compound  space group  system  theory  remark  result
Si0.7Al0.3O1.13N0.48/InSb heterojunction  -  -  ML-r2SCAN with hybrid band edges  a learned potential made the glass; this method failed a lab check  electron barrier 4.15 eV
ZrHfFeIr  #216  -  ML-DFT (r2SCAN)  -  plasma frequency 4.26 eV
V6N5  #12  -  ML-r2SCAN, quasi-harmonic to first order  -  mean linear thermal expansion at 300 K by r2SCAN 6.6 10⁻⁶/K
BaGe2P2  #166  -  ML-r2SCAN+rVV10  without LO-TO splitting  highest zone-center phonon frequency 323 cm-1
amorphous SiO2/HfO2 with an oxide layer of 75% Sr and 25% Ho  -  -  ML-DFT (r2SCAN)  a learned potential made the glass; this method failed a lab check; the HfO2 is largely crystalline  threshold shift -0.992 V
GaAsN2  #122  (310) facet  ML-DFT (r2SCAN)  -  surface energy 0.73 J/m2
PbSn0.25Ti0.75O3/SrSnO3 heterojunction (substrate: BiScO3(001))  -  -  an ML model of a dielectric-dependent hybrid+SOC  this method failed a lab check  hole barrier from the first layer into the second 1.55 eV
YEr2Ga3F18  #225  (100) facet  ML-DFT (r2SCAN)  -  surface energy 0.66 J/m2
Si9O2N6  #4  Si-on-O antisite (Si(O)), in the growth that favours it most  ML-r2SCAN with HSE06 band edges  further charges may be stable  formation energy with Fermi level in mid gap 3.51 eV
Mo(110) in contact with wurtzite-structured GaN(10−10)  -  -  ML-r2SCAN+rVV10 with HSE06 band edges  -  electron barrier 1.13 eV
Co7Ni2B  Pnma  -  ML-DFT (r2SCAN)  -  estimated band gap 0.00 eV
GaPTeSe3  #1  -  ML-hybrid DFT (HSE06)  -  estimated band gap 1.69 eV
K0.5Na0.5Ta0.25Nb0.75O3/BaTiO3 heterojunction (substrate: Sr0.5Pb0.5Zr0.25Sn0.75O3(001))  -  -  an ML model of a dielectric-dependent hybrid+SOC  this method failed a lab check  electron barrier from the first layer into the second 0.21 eV
Tm2Ni12Sb7  #174  Ni–Tm exchange defect, charge: 0  ML-DFT (r2SCAN)  -  energy to exchange two nearby atoms 2.39 eV
glassy Co73P12Si9Al6  -  -  ML-DFT (r2SCAN)  a learned potential made the glass  density 7.64 g/cm³
Li3LaSiO5  #4  -  ML-hybrid DFT (HSE06)  without LO-TO splitting  highest zone-center phonon frequency 958 cm-1
AlO1.29N0.14 glass  -  -  ML-DFT (r2SCAN)  a learned potential made the glass  static dielectric constant 8.7
CoP2O7  #119  (001) facet  ML-DFT (r2SCAN)  -  surface energy 0.49 J/m2
NbB2(10-11)/Pb3O4(100)  -  -  ML-r2SCAN+rVV10 with HSE06 band edges  this method failed a lab check  electron barrier 0.12 eV
Na20Mg3MnS16  #2  -  ML-DFT (r2SCAN)  without LO-TO splitting  highest zone-center phonon frequency 375 cm-1
SrZr0.75Hf0.25O3/K0.5Ag0.5TaO3 heterojunction (substrate: SmScO3(001))  -  -  an ML model of a dielectric-dependent hybrid+SOC  this method failed a lab check  electron barrier from the first layer into the second -1.81 eV
TaRuPt2  #139  (110) facet  ML-DFT-PBEsol  -  work function 4.68 eV
NbRhTe2 in bilayer form  -  -  ML-r2SCAN+rVV10  this method failed a lab check  work of separation 0.395 J/m²
In0.5625Ga0.4375As/ZnS0.3125Te0.6875 on In0.9375Ga0.0625P(001)  -  -  ML-HSE06+SOC  this method failed a lab check  hole barrier from the first layer into the second 0.23 eV